Estimated by a model fitted to DFT

- zinc-blende SiGe, Lu-Se pair (LuGe–SeSi), an ordered alloy: ML-HSE06 (remark: shallow levels aren't counted) transition level above valence band (0/-1) 1 eV
- monoclinic hafnia (P2_1/c, no. 14), Be-Li pair (Be_i–Li_i): ML-predicted HSE06 binding energy (positive if they attract) (Be_i(+2) + Li_i(+1) → Be_i–Li_i(+3)) -0.27 eV
- 4H-silicon carbide, B-K pair (B_C–K_i): ML-HSE06 binding energy (positive if they attract) (B_C(0) + K_i(+1) → B_C–K_i(+1)) 0.49 eV
- diamond-cubic germanium (Fd-3m, no. 227), Cl-N pair (Cl_Ge–N_i): ML-predicted HSE06 binding energy (positive if they attract) (Cl_Ge(+2) + N_i(0) → Cl_Ge–N_i(+2)) 1.82 eV
- diamond cubic silicon (Fd-3m, no. 227), In-Pd pair (InSi–PdSi): ML-estimated HSE06 binding energy (positive if they attract) (Fermi level at mid-gap) 0.78 eV
- zinc-blende GaAs (F-43m), Hf on Ga's site next to I on As's site: ML-HSE06 binding energy (positive if they attract) (between neutral defects) 0.37 eV
- monoclinic ZrO2 (P21/c), Re on Zr's site next to interstitial vanadium (V, which isn't a vacancy): estimated HSE06 (remark: shallow levels aren't counted) transition level above valence band (+2/+1) 3.37 eV
- La2O3 (P-3m1), Sr migration by the interstitial mechanism, hexagonal, charge +2: surrogate HSE06 migration barrier 1.37 eV